These calculated values have been blurred a little, so none is exact.

At the approximate r2SCAN level, the vacancy formation energy for Au migration by the vacancy mechanism in Cu (Fm-3m, fcc, on Cu's site, paired with a vacancy of Cu) is 1.2 eV.
With exchange and correlation described by approximate r2SCAN, the segregation energy (from the interior of GaAs) for a substitutional Sn impurity (Al or Ga site) at the AlAs/GaAs(001) interface (impurity sheet density 0.78×10¹⁴ cm⁻²) is about 0.11 eV.
The approximate HSE06 + spin-orbit coupling prediction for the hole barrier from the first layer into the second of an In<sub>0.5625</sub>Al<sub>0.4375</sub>As/AlAs<sub>0.4375</sub>Sb<sub>0.5625</sub> heterostructure, strained to In<sub>0.5625</sub>Al<sub>0.4375</sub>As (001) is -0.21 eV.
Modelling the complex formed by Li on the Ga site and Cl on the O site in monoclinic gallium(III) oxide with approximate HSE06, one finds that the binding energy (positive if they attract) (between neutral defects) is about 4.29 eV.
Estimated segregation energy (from the interior of InP) for the fluorine interstitial at the interface between In<sub>0.5</sub>Al<sub>0.5</sub>As and the InP(001) substrate (impurity sheet density 1.43×10¹⁴ cm⁻²) (approximate r2SCAN): -0.6 eV.
Our approximate r2SCAN estimate of the segregation energy (from the interior of GaN) for a substitutional Fe impurity (Al or Ga site) at the Al<sub>0.25</sub>Ga<sub>0.75</sub>N/GaN(0001) interface (impurity sheet density 2.85×10¹⁴ cm⁻²) is about -0.06 eV.
Based on approximate r2SCAN (VASP, relaxed), the shift of the electron barrier for the Si<sub>0.5</sub>Ge<sub>0.5</sub>/amorphous Ti<sub>0.50</sub>(Si,Ge)0.50 interface (sample 3) with As in place of Si at site 2 of layer 2 (neighboring atoms: 2 Ge and 2 Si) is estimated at about -0.1 eV.
For the O-doped Cu Σ17(410) grain boundary (spacious substitutional site), we find the approximate HSE06 (Ansatz, on a learned potential's structure, mesh ang: 32) segregation energy per defect to be about -1.13 eV.
Note on Tc in the Ni matrix (T = 650 K): free energy of segregation to grain boundaries with approximate r2SCAN is about -0.1 eV.
For PtTe2 on Mo0.5W0.5Se2 (remark: this method failed a lab check: barrier for holes), approximate r2SCAN+rVV10 with HSE06 band edges gives the hole barrier from the lower sheet into the upper as -0.8 eV.
In approximate HSE06, the binding energy (positive if they attract) (between neutral defects) associated with the complex formed by As on the Te site and As on the Te site in zinc-blende cadmium telluride (remark: the host may rearrange around As_Te–As_Te(0)) is 0.37 eV.
The approximate HSE06 + spin-orbit coupling value of the hole barrier from the first layer into the second for an AlAs<sub>0.75</sub>P<sub>0.25</sub>/Al<sub>0.0625</sub>Ga<sub>0.9375</sub>As heterostructure, strained to GaAs (001) is about -0.5 eV.
Density functional theory with approximate HSE06 puts the segregation energy (from the interior of Ge) for Li_i at the Ge/Si(111) heterointerface (impurity sheet density 1.95×10¹⁴ cm⁻²) at -0.1 eV.
We report the approximate HSE06 metastable transition level below conduction band (-1/-2) for a native O interstitial in corundum (aluminum oxide) as 5.0 eV.
